Rough figures, taken from calculations and perturbed at random

## zinc-blende ZnS, silver replacing a zinc atom next to aluminum at a zinc site
approximate HSE06 results
stabilization energy of the pair in Ag_Zn(0) + Al_Zn(+1) → Ag_Zn–Al_Zn(+1): 0.37 eV

## Al2O3 (C2/m), Mg_Al-V_Al pair in charge state -4, θ-phase
approximate HSE06 results
migration barrier (along [0 1 0]): 2.8 eV

## rhombohedral LaAlO3, interstitial Ni in charge state +1, unpaired electrons: 1
approximate r2SCAN results
migration barrier (in all three dimensions): 2.55 eV

## 2H-WS2, S vacancy adjacent to an empty S lattice site
approximate HSE06 results
binding energy of the -1 complex: -0.12 eV

## quartz (SiO2) (P3221), hafnium on the silicon site paired with an extra, interstitial lithium atom
approximate HSE06 results
remark: the host may rearrange around Hf_Si–Li_i(-1)
+1/-1 level, VBM-referenced: 5.94 eV

## hexagonal La2O3 (P-3m1), Si atom occupying a La site paired with an extra, interstitial O atom
approximate HSE06 results
binding energy, neutral complex from neutral partners: 1.7 eV

## hexagonal BN, N on the B sublattice next to N at a site normally held by B
approximate HSE06 results
remark: the host may rearrange around N_B–N_B(-1)
transition level above valence band (0/-1): 4.58 eV

## HfO2, interstitial Sn atoms, q = +4, monoclinic
approximate HSE06 results
activation energy for migration (within the (-1 0 2) plane): 2.4 eV